ML estimates for materials that may not exist:

compound; space group; method; B_0 [GPa]
Ca₂Rh₅ZnB₂; P4/mbm; ML-r2SCAN+rVV10; 165
Cs₃Sb₂(NO₃)₃F₆; C2/c; ML-r²SCAN; 15.7
Lu₂GeSe; R3̄m; ML-r²SCAN; 76
PdGe₇V₈O₃₂; Fmm2; ML-r2SCAN+U; 252
Ni₂Ir₃Ag; P4/mmm; ML-r²SCAN; 244
Ba₉Nb₃Si₁₂Te₃Mo₄; Pmm2; ML-r2SCAN+rVV10; 55
YAl₂Bi₆Pd₃Rh; F4̄3m; ML-r²SCAN; 81
CrFe₂Cu₆Ni₆Pd₁₂; P3̄1m; ML-r²SCAN; 181
Li₃Pt₃Ge₂; Cmcm; ML-r²SCAN; 100
Sc7Bi8; Fmm2; ML-LDA; 67
Cs3CdCl5; I4/mcm; ML-r2SCAN+rVV10; 15.9
Cs₃SmF₆; P2₁/c; ML-r²SCAN; 26.7